compound  symmetry  system  method  result
LaGeP2  Pmma  -  ML-optB86b-vdW  predicted band gap 0.00 eV
ScWCu2PdAu  Fmm2  -  ML-DFT-r2SCAN  K0 172 GPa
Ti2Ta3S4  C2/m  -  ML-DFT-PBEsol  shear modulus of elasticity 73 GPa
ScTiAlAg2  P3, no. 143  -  ML-DFT-r2SCAN  K0 98 GPa
Hf27P16  Immm  P and Hf on each other's sites, charge: 0  ML-DFT-r2SCAN  defect formation energy E_form of a closely spaced antisite pair 3.74 eV
magnesium selenite (MgSeO3)  Pnma, no. 62  -  ML-r²SCAN+rVV10  average electron effective mass 1.44 mₑ
Mg8TcSe15  P1, no. 1  -  ML-r²SCAN+rVV10  enthalpy of formation -0.95 eV atom⁻¹
MgY2O4(100) surface  Fd-3m, no. 227  -  ML-r²SCAN+U  valence band maximum below the vacuum level 5.08 eV